Estimated by a model fitted to DFT

crystal	method	remark	separation work [J/m2]
molybdenum disilicide (101) on a chromium disilicide (10-10) substrate	surrogate r2SCAN+rVV10	this method failed a lab check: work of separation	3.52
indium phosphate (011) on a hexagonal gallium nitride (11-20) substrate	surrogate r2SCAN+rVV10	-	1.11
P4/nmm CuMnAs(001) on Pca21 PtGeSe(010)	surrogate r2SCAN+rVV10	this method failed a lab check: work of separation	1.89
LaGa2(10-11) on a titanium hydride (101) substrate	surrogate r2SCAN+rVV10	-	1.57
Hf3Si2(111) on a NbIr3(100) substrate	surrogate r2SCAN+rVV10	-	5.28
platinum(100) on a Cu2MgSiS4(010) substrate	surrogate r2SCAN+rVV10	this method failed a lab check: work of separation	1.6
Co2FeAl(100) on a potassium magnesium hydride (100) substrate	surrogate r2SCAN+rVV10	this method failed a lab check: work of separation	0.64
Pm-3m VIr3(110) on Pnnm Zr2Se(100)	surrogate r2SCAN+rVV10	-	3.79